Ga$_4$Zr$_5$ (P6$_3$/mcm, hexagonal), Ga_Zr + Zr_Ga antisite pair, charge: 0; ML-DFT-r2SCAN; energy to exchange two nearby atoms: 1.92 eV
Hf$_5$Te$_3$Ti$_{10}$ (Cmmm, orthorhombic); ML-DFT-r2SCAN; estimated band gap: 0.00 eV
amorphous Hf37Zr35B28 oxide; ML-r²SCAN+rVV10 (remark: a learned potential made the glass); Young's modulus: 122 GPa
Cu$_2$GeSc$_6$Se$_{14}$Si (P6$_3$, hexagonal); ML-DFT-r2SCAN; static dielectric constant: 16.9
Au$_4$HfMn (010) surface (C2/m, monoclinic); ML-DFT-r2SCAN; work function: 4.61 eV
As$_{12}$K$_4$Si$_7$Sn (C2/c, monoclinic), Sn$_{\mathrm{As}}$ center; ML-DD-RSH-CAM (remark: further charges may be stable); transition level above valence band (0/-1): 0.68 eV
stack of two SeO$_2$ monolayers; ML-r²SCAN+rVV10 (remark: this method failed a lab check); work of separation: 0.340 J/m²
KNiO$_4$Sb (C2, monoclinic); ML-r²SCAN+U and HSE06; static dielectric constant: 7.6
BaO$_4$Se (I4$_1$/a, tetragonal), migration of the O vacancy, ion charge: -2, path: the easiest; ML-r²SCAN on a learned potential's paths; migration barrier: 0.56 eV
Be$_8$HgO$_6$PtTe$_2$ (P1, triclinic); ML-DFT-r2SCAN; estimated band gap: 0.27 eV
In$_2$S$_4$Sn (40$\bar{1}$) surface (C2/m, monoclinic), from the bulk band edges; ML-DFT-HSE06; ionization energy: 5.12 eV
SnNb2O6 (R3m); ML-DFT-r2SCAN; hole mass: 3.9 m_e